Properties predicted by machine learning for possibly hypothetical materials (not calculations)

ML-r²SCAN run on Fe4B4Ir3Rh (#70) finished: plasma frequency = 3.22 eV
ML-r²SCAN run on Y2Ni3RhP4 (P-4m2) finished: plasma frequency = 3.40 eV